A fitted model's guesses for known or invented materials:

At the ML-DFT (r2SCAN) level, the (001) surface of Nb4Pb2C3 (space group P21) shows a surface energy γ of 0.23 J/m^2.

According to ML-r²SCAN+rVV10, a (101)-oriented surface of La2SrO4 (space group I-42d) has a surface energy γ of 1.21 J/m^2.

According to ML-DFT (r2SCAN), a (11-20)-oriented surface of Hf9Rb3C4N8 (space group R3m) has a surface energy γ of 1.67 J/m^2.

At the ML-r²SCAN+D4 level, the (001) surface of V5Al2 (space group C2/m) shows a surface energy γ of 2.31 J/m^2.

According to ML-DFT (r2SCAN), the (013) surface of ThNi3Si2 (space group Imma) has a surface energy γ of 1.69 J/m^2.

At the ML-DFT (r2SCAN) level, a (111)-oriented surface of AlHf9Si4 (space group Fmmm) shows a surface energy γ of 2.17 J/m^2.

At the ML-DFT (r2SCAN) level, a (10-14)-oriented surface of Ni7W (space group R-3c) shows a surface energy γ of 2.60 J/m^2.

At the ML-DFT (r2SCAN) level, a (110)-oriented surface of Er3CoGe3Rh2 (space group Pnma) shows a surface energy γ of 1.59 J/m^2.

According to ML-DFT (r2SCAN), a (001)-oriented surface of VBeCsS3 (space group P2_1/m) has a surface energy γ of 0.25 J/m^2.

According to ML-r²SCAN+rVV10, a (100)-oriented surface of In6Zn3As8 (space group I-4m2) has a surface energy γ of 0.72 J/m^2.

At the ML-DFT (r2SCAN) level, a (0001)-oriented surface of Al7In2LaCa2 (space group R-3m) shows a surface energy γ of 0.75 J/m^2.

According to ML-DFT (r2SCAN), a (100)-oriented surface of Ga4ZnCuTaTi (space group P4/mmm) has a surface energy γ of 1.53 J/m^2.

At the ML-DFT (r2SCAN) level, a (001)-oriented surface of RuMnMg2N4 (space group Fmmm) shows a surface energy γ of 1.21 J/m^2.

According to ML-DFT (r2SCAN), the (110) surface of Ca4InSi3 (space group P4/mmm) has a surface energy γ of 0.75 J/m^2.

At the ML-DFT (r2SCAN) level, a (100)-oriented surface of LiP2O7 (space group Fdd2) shows a surface energy γ of 0.35 J/m^2.

According to ML-DFT-PBEsol, the (10-11) surface of Zr4Hf5N10 (space group R-3m) has a surface energy γ of 1.97 J/m^2.